Neural-network predictions for known or invented materials:

[ML-r2SCAN with HSE06 band edges] Sn2TiO4 (space group P42/mbc, no. 135), substitutional vanadium impurity at the Ti site (remark: further charges may be stable): charge-state transition level (+1/0) referenced to the VBM = 0.41 eV
[ML-HSE06] C10H8Cl4O6Pb (space group C2/c, no. 15), H vacancy (V_{H}) (remark: further charges may be stable): charge-state transition level (+1/0) referenced to the VBM = 2.77 eV